ML-r2SCAN meta-GGA gives Pt₂SrS₂ [C2/c, monoclinic] a predicted energy band gap of 0.1 eV.
ML-r²SCAN and r²SCAN+rVV10 gives Zn₁₁Mg₃Y₃S₃Cl₃O₃₂ [Pm, monoclinic] an εs of 11.